# ML estimates (not simulated directly)

Ni$_7$AlGe$_3$B$_2$ (space group #26) / ML-DFT-PBEsol / incompressibility: 188 GPa
Zn$_2$Pt$_3$Zr (space group #164) / ML-DFT (r2SCAN) / plasma frequency: 4.67 eV
CaI$_2$·6H$_2$O(0001) surface (space group #150), from the bulk band edges / ML-hybrid DFT (HSE06) / ionisation energy: 6.69 eV
amorphous Sn$_{15}$Zr$_{12}$Se$_{57}$Te$_{16}$ / ML-r2SCAN+rVV10 (remark: a learned potential made the glass) / density: 5.17 g/cc
Tc$_2$Nb$_4$O$_{17}$ (space group #150) / ML-hybrid DFT (HSE06) / static k value: 25.6
fcc V, Si in dilute solid solution / ML-DFT (r2SCAN) / solution energy relative to the elemental solute: -1.62 eV
amorphous 87SiO$_2$–8.5P$_2$O$_5$–4.5Al$_2$O$_3$ (mol%) / ML-r2SCAN with HSE06's shift (remark: a learned potential made the glass; this method failed a lab check) / predicted band gap energy by the Tauc method: 7.66 eV
Pb$_3$Ca/amorphous SiO$_2$ gate stack / ML-DFT (r2SCAN) (remark: a learned potential made the glass) / unrelaxed W$_{sep}$: 0.89 J m-2
TlP2O6 (space group P-31m) / ML-DFT (r2SCAN) / CBM effective mass: 0.71 m_e
In$_{0.9375}$Ga$_{0.0625}$As/AlAs$_{0.1875}$Sb$_{0.8125}$ heterojunction, strained to GaSb (001) / ML-HSE06 with spin–orbit coupling (remark: this method failed a lab check) / conduction-band offset (AlAs$_{0.1875}$Sb$_{0.8125}$ minus In$_{0.9375}$Ga$_{0.0625}$As): 1.31 eV
Y$_3$SrTe$_4$ (space group #139) / ML-r2SCAN+rVV10 / formation energy per atom: -1.65 eV atom⁻¹
amorphous B$_{0.92}$Ca$_{0.08}$O$_{0.956}$N$_{0.336}$ / ML-r2SCAN+rVV10 (remark: a learned potential made the glass) / density: 2.10 g/cc
Ge5Si11 (space group P1), N on Ge's site, in the growth that favours it most / ML-r2SCAN with HSE06 band edges (remark: further charges may be stable) / formation energy with the Fermi level at midgap: 3.69 eV
Sr3Al2O6 (space group Pa-3) / ML-r2SCAN+rVV10 / incompressibility: 98 GPa
CdK$_6$P$_2$Te (space group #166) / ML-HSE06 with spin-orbit coupling / predicted band gap: 1.64 eV
NiMnSc$_6$ (space group #140) / ML-r2SCAN+D4 / formation energy per atom: -0.05 eV atom⁻¹
Fr$_4$O$_5$Te (space group #79), H substituting for O / ML-r2SCAN with HSE06 band edges (remark: further charges may be stable) / acceptor level (0/-1) above E$_v$: 2.34 eV
NiGaVAl (space group #25) / ML-r2SCAN+rVV10 / incompressibility: 143 GPa
Ti$_{23}$Se$_{12}$ (space group #12), neutral Se vacancy, μ_Se at the Se-rich limit / ML-r2SCAN+rVV10 / E$_{form}$: 4.11 eV
Be$_2$Hf$_3$C$_4$ (space group #166) / ML-DFT (r2SCAN) / electrical resistivity at 300 K: 15.3 μΩ-cm
V$_{11}$NiO$_{18}$ (space group #1) / ML-r2SCAN+U / predicted band gap: 0.34 eV
Pr$_3$Ba$_3$Si$_{23}$B$_{23}$ (space group #44) / ML-DFT (r2SCAN) (remark: 4f levels left out) / predicted band gap: 0.06 eV
ZrGaSbO$_6$ (space group #102) / ML-r2SCAN, quasi-harmonic to first order / r2SCAN-calculated average linear thermal expansivity at T = 300 K: 4.6 10⁻⁶/K
ScZnSb$_6$PtAu$_8$ (space group #63) / ML-DFT (r2SCAN) / electrical resistivity at 300 K: 42.2 μΩ-cm
tetragonal PdSe(100) with a rhombohedral RbLaSe$_2$(0001) overlayer / ML-r2SCAN+rVV10 (remark: this method failed a lab check) / work of separation: 0.45 J m-2
YNa$_3$I$_6$ (space group #5) / ML-r2SCAN+rVV10 / effective hole mass: 1.74 m_e
FePdMg (space group P3m1) / ML-DFT (r2SCAN) / G-modulus: 42.8 GPa
amorphous 75HfO$_2$–19Ta$_2$O$_5$–6ZrO$_2$ (mol%) / ML-r2SCAN+rVV10 (remark: a learned potential made the glass) / modulus of elasticity: 132 GPa
SrRbBO$_3$(301) surface (space group #198) / ML-DFT (r2SCAN) / ionisation energy: 3.47 eV
AlPmN$_2$(11$\bar{2}$1) surface (space group #157) / ML-DFT (r2SCAN) (remark: 4f levels left out) / ionisation energy: 3.47 eV
Au3Cu on AlGaAs2(001) / ML-r2SCAN with HSE06 band edges (remark: this method failed a lab check) / Φ$_{Bn}$: 1.08 eV
amorphous Si28Te72 / ML-hybrid DFT (HSE06) (remark: a learned potential made the glass) / predicted band gap (tail states excluded): 1.74 eV